| formula | space group | functional | effective hole mass [mₑ] |
|---|---|---|---|
| LuAlS3 | P-3m1 | ML-r2SCAN+rVV10 | 1.18 |
| Ba₂TcO₅(OH) | No. 8 | ML-r2SCAN meta-GGA | 6.6 |
| H₂₈C₁₅SN₂O₆ | No. 155 | ML-r2SCAN+rVV10 | 10.8 |
| CsCd(SeCN)₃ | No. 14 | ML-r2SCAN meta-GGA | 5.1 |
| SnBe₇Se₈ | No. 216 | ML-r2SCAN+rVV10 | 0.58 |
| Ba₂AcNbO₆ | No. 148 | ML-r2SCAN meta-GGA | 2.74 |
| BaHPO₃·H₂O | No. 14 | ML-r2SCAN+rVV10 | 8.0 |
| Hf₄Mg₇ZnMo₄O₂₄ | No. 2 | ML-r2SCAN+U | 11.4 |